Estimates for ideal, clean interfaces

ZnSnAs2(110) (I-42d) covered by TiAl(101) (P4/mmm) was studied in surrogate r²SCAN+rVV10 (remark: this method failed a lab check: work of separation), where its work of separation equals 1.82 J m-2. Within surrogate r²SCAN+rVV10, UO3(110) (Pm-3m) covered by CoPt(101) (P4/mmm) (remark: this method failed a lab check: work of separation) is found to have a work of separation of 1.12 J m-2. KCl(100) (Fm-3m) covered by YRh2(111) (Fd-3m) was studied in surrogate r²SCAN+rVV10 (remark: this method failed a lab check: work of separation), where its work of separation equals 0.73 J m-2. Ge(110) (Fd-3m) covered by ThS2(011) (Pnma) was studied in surrogate r²SCAN+rVV10, where its work of separation equals 1.1 J m-2. Within surrogate r²SCAN+rVV10, Al2O3(0001) (R-3c) covered by Cu3Sn(100) (Pmmn) (remark: this method failed a lab check: work of separation) is found to have a work of separation of 0.92 J m-2. Within surrogate r²SCAN+rVV10, RuSi(100) (P213) covered by ZrGe2(010) (Cmcm) (remark: this method failed a lab check: work of separation) is found to have a work of separation of 3.12 J m-2. Within surrogate r²SCAN+rVV10, Cu3Au(100) (Pm-3m) covered by MoGe2(101) (Pnma) is found to have a work of separation of 3.01 J m-2. Within surrogate r²SCAN+rVV10, BaWO4(001) (I41/a) covered by AlInAs2(100) (P-4m2) [zincblende (110)] is found to have a work of separation of 0.9 J m-2. Within surrogate r²SCAN+rVV10, Ar(111) (Fm-3m) covered by MoSi2(001) (I4/mmm) (remark: this method failed a lab check: work of separation) is found to have a work of separation of 0.19 J m-2. Within surrogate r²SCAN+rVV10, PbF2(111) (Fm-3m) covered by Bi2S3(100) (Pnma) is found to have a work of separation of 0.35 J m-2. Within surrogate r²SCAN+rVV10, BaCO3(100) (Pnma) covered by Ta2AlC(0001) (P63/mmc) (remark: this method failed a lab check: work of separation) is found to have a work of separation of 1.36 J m-2. CsN3(100) (I4/mcm) covered by NaHoS2(0001) (R-3m) was studied in surrogate r²SCAN+rVV10, where its work of separation equals 0.47 J m-2. P63/mmc Cr2AlC(0001) on F-43m NiMnSb(111) was studied in surrogate r²SCAN+rVV10, where its work of separation equals 4.14 J m-2. I4/mcm KInTe2(100) on R-3m KSmS2(0001) was studied in surrogate r²SCAN+rVV10, where its work of separation equals 0.26 J m-2. Mo2C(101) (Pbcn) covered by Tm(0001) (P63/mmc) was studied in surrogate r²SCAN+rVV10, where its work of separation equals 4.09 J m-2. Within surrogate r²SCAN+rVV10, Cmcm HfGe2(001) on I4/m Hf5Te4(110) is found to have a work of separation of 1.73 J m-2. Within surrogate r²SCAN+rVV10, Bi2In4S9(001) (P21/m) covered by ScAuSn(110) (F-43m) is found to have a work of separation of 1.54 J m-2. Within surrogate r²SCAN+rVV10, ScAlN2(100) (Pmc21) [wurtzite (11-20)] covered by Ti3O(0001) (P-31c) (remark: this method failed a lab check: work of separation) is found to have a work of separation of 3.93 J m-2. PbBrF(001) (P4/nmm) covered by LiO(10-12) (P63/mmc) was studied in surrogate r²SCAN+rVV10, where its work of separation equals 0.64 J m-2. SrBi2O4(100) (C2/m) covered by Cu3VS4(110) (P-43m) was studied in surrogate r²SCAN+rVV10, where its work of separation equals 0.54 J m-2. Within surrogate r²SCAN+rVV10, B13C2(0001) (R-3m) covered by ZrRh3(110) (Pm-3m) is found to have a work of separation of 4.39 J m-2. Within surrogate r²SCAN+rVV10, TlInTe2(211) (I4/mcm) covered by InSe(0001) (P63/mmc) is found to have a work of separation of 0.24 J m-2. Within surrogate r²SCAN+rVV10, CuInS2(103) (I-42d) covered by Ag(100) (Fm-3m) (remark: this method failed a lab check: work of separation) is found to have a work of separation of 1.32 J m-2. Within surrogate r²SCAN+rVV10, I4/mmm Gd2BiO2(101) on C2/m Y2Si2O7(010) (remark: this method failed a lab check: work of separation) is found to have a work of separation of 1.87 J m-2. ScPd3(111) (Pm-3m) covered by Os(0001) (P63/mmc) was studied in surrogate r²SCAN+rVV10, where its work of separation equals 4.73 J m-2. HfSiO4(101) (I41/amd) covered by TiAl3(001) (I4/mmm) was studied in surrogate r²SCAN+rVV10 (remark: this method failed a lab check: work of separation), where its work of separation equals 1.59 J m-2. Ag(100) (Fm-3m) covered by PtCoO2(11-20) (R-3m) was studied in surrogate r²SCAN+rVV10, where its work of separation equals 1.81 J m-2. Al(100) (Fm-3m) covered by CoSi2(111) (Fm-3m) was studied in surrogate r²SCAN+rVV10, where its work of separation equals 2.21 J m-2. Sr3Ti2O7(001) (I4/mmm) covered by Ta(110) (Im-3m) was studied in surrogate r²SCAN+rVV10 (remark: this method failed a lab check: work of separation), where its work of separation equals 1.88 J m-2. Mo2B(211) (I4/mcm) covered by Hf5Si3(10-10) (P63/mcm) was studied in surrogate r²SCAN+rVV10, where its work of separation equals 4.52 J m-2. NiB(110) (Cmcm) covered by Nb3Al2C(110) (P4132) was studied in surrogate r²SCAN+rVV10, where its work of separation equals 4.41 J m-2. Within surrogate r²SCAN+rVV10, ScPdSb(100) (F-43m) covered by CaO2(001) (I4/mmm) is found to have a work of separation of 0.72 J m-2.